Values estimated by a neural network for materials that may not exist.

ML-r²SCAN run on Mg4RhPt [C2/m] finished: elastic stiffness C33 = 123 GPa
ML-r²SCAN run on YAuGe [Pnma] finished: elastic stiffness C33 = 180 GPa